Estimates from a network trained on simulations for possibly hypothetical materials:

crystal & space group & functional & polaron effective mass m$_{p}$* (holes) [mₑ] \\
\hline
Ti$_{2}$CaBaN$_{4}$ & P4mm & ML-r²SCAN & 1.2 \\
GaBiSe$_{3}$ & R3m & ML-r2SCAN+rVV10 and r2SCAN & 0.9 \\
InTl$_{3}$Sb$_{2}$Te$_{2}$Se$_{4}$ & C2/m & ML-r2SCAN+rVV10 and r2SCAN & 0.28 \\
CdBr$_{2}$ & R$\bar{3}$m & ML-r2SCAN+rVV10 and r2SCAN & 3.5 \\
NaSbO$_{3}$ & R$\bar{3}$ & ML-r²SCAN & 18 \\
SnS$_{2}$O$_{6}$ & I$\bar{4}$ & ML-r²SCAN & 12 \\
CaCdSe2 & I41/amd & ML-r2SCAN+rVV10 and r2SCAN & 1.1 \\
BaAl2Ag4Ge3Te9S3 & P21/m & ML-r2SCAN+rVV10 and r2SCAN & 0.6 \\